Compound & Symmetry & Theory & Predicted band gap [eV] \\
\hline
triclinic Sr$_{4}$Ti$_{3}$SiO$_{12}$ & P1 & ML-HSE06 & 3.61 \\
GaMo2O4 & I41/a & ML-HSE06 & 1.17 \\
triclinic Na$_{3}$Sr$_{4}$AgTe$_{4}$F$_{4}$ & P-1 & ML-HSE06 & 2.86 \\
orthorhombic Y-Zr-Cu compound YZrCu$_{4}$ & Pmmm & ML-HSEsol & 0.00 \\
rhombohedral Zn$_{7}$CdCu$_{7}$PtO$_{24}$ & R-3 & ML-HSE06 & 0.00 \\
hexagonal Zn-Sn-Ru compound Zn$_{4}$Sn$_{5}$Ru$_{6}$ & P6$_{3}$/m & ML-HSE06 & 0.00 \\
rhombohedral BaTiAs$_{2}$O$_{6}$ & R-3 & ML-HSE06 & 3.59 \\
rhombohedral Fe$_{3}$V$_{2}$Mo(PO$_{4}$)$_{6}$ & R3 & ML-HSE06 & 1.47 \\